Estimates from a network trained on simulations for possibly hypothetical materials (not first-principles results)

Within ML-r²SCAN+U, chalcocyanite (CuSO4) (calculated at 300 K) is found to have a percentage contribution of four-phonon processes to the scattering of heat-carrying phonons of 18.9.